Estimated by a model fitted to DFT

formula; symmetry; system; theory; fixed-charge binding energy for I_O(+3) + Ta_Hf(+1) → I_O–Ta_Hf(+4) [eV]
polar orthorhombic HfO2; Pca21; I on O's site next to Ta on Hf's site; ML-predicted HSE06; -0.2